Crystal  Symmetry  Method  K/G
NaNb2Fe8Au  F-43m  ML-r²SCAN  1.84